Properties predicted by machine learning for materials that may not exist

formula & space group & functional & result \\
\hline
Na8TiP4 & Fd-3m, No. 227 & ML-r²SCAN & hole polaron effective mass 3.16 m₀ \\
CuAu2TaS4 & I222, No. 23 & ML-r2SCAN+rVV10 & cohesive energy 4.56 eV/atom \\